Estimates, from a fitted model

ML-estimated E_g [eV]
O$_{2}$Ti$_{0.3}$Zr$_{0.7}$ | 3.8
Rb$_{2}$In$_{0.08}$Sn$_{0.92}$I$_{5.89}$ | 1.3
Cu4Ge7S16 | 1.7
Mg$_{5}$Hg$_{4}$Te$_{9}$ | 1.3
KErCdSe$_{3}$ (space group Cmcm, #63) | 2.5
Lu$_{4}$S$_{3}$Br$_{6}$ | 4.2
Rb$_{2}$Tb$_{4}$Ti$_{4}$S$_{9}$ | 0.68
CsKTe | 3.1
Si$_{0.7}$Sb$_{0.3}$ | 0.66
SbAuS$_{4}$ | 1.4
MoGa0.01Se1.99 | 1.4
Rb$_{3}$In$_{3}$C$_{4}$S$_{12}$ | 3.0
Ge$_{2}$Sb$_{2}$Te$_{3.5}$Se$_{1.5}$ | 0.61
Li6Zn3RuI15 | 2.1
Li2EuSn3S8 | 1.3
S12A7 (Sr$_{12}$Al$_{14}$O$_{33}$) (space group I$\bar{4}$, #82) | 5.4